Estimates, from a fitted model

Columns: ML-estimated average volume per atom [Å³]; ML-estimated thermal conductivity [W/(m K)]; ML-estimated linear thermal expansion coefficient [10⁻⁶ K⁻¹]; ML-estimated Debye temperature [kelvin]; ML-estimated maximum zone-centre phonon frequency [cm⁻¹]
LaSBr = 28.2 1.09 16.8 224 280
NaBaPSe3 = 28.5 0.84 20.6 183 400
Ge16H12W9O2 = 12.85 7.5 12.1 324 1300
ZrGe3F8SCl6 = 22.5 1.06 21.6 185 740
Na2K4Fe2O5 = 17.46 1.61 23.1 316 610
KTl4HCl2O4 = 20.4 0.81 24.1 154 1400
YbGe = 22.5 13.5 15.5 237 190
RuCeBa2O6 = 14.96 2.72 9.0 355 740
PtK2 = 32.0 1.98 33.9 162 170
Cu3NiBrO6F = 13.26 2.20 16.1 328 790
Mn6NaCl6 = 21.4 1.24 23.9 237 340
AgLi2O2Rb = 15.81 1.23 22.5 260 640
CrKP2Te7 = 31.4 0.91 20.5 140 430
BF = 14.38 5.1 32.2 212 1400
Mg2Fe(PO4)2 = 12.13 2.87 8.3 533 1200
PbN4Cl2O6 (Pnma) = 16.39 0.99 28.2 186 1600